a-W0.89Y0.11O2.835 by ML-r2SCAN with HSE06's shift (remark: a learned potential made the glass; this method failed a lab check) => predicted Tauc bandgap E_g 4.07 eV
amorphous Co88Hf7La5 oxide by ML-r2SCAN with HSE06's shift (remark: a learned potential made the glass; this method failed a lab check) => predicted Tauc bandgap E_g 3.78 eV
a-Al0.36B0.32La0.25Ti0.07O1.535 by ML-r2SCAN with HSE06's shift (remark: a learned potential made the glass; this method failed a lab check) => predicted Tauc bandgap E_g 4.68 eV
amorphous Hf58La31Ti11 oxide by ML-r2SCAN with HSE06's shift (remark: a learned potential made the glass; this method failed a lab check) => predicted Tauc bandgap E_g 4.60 eV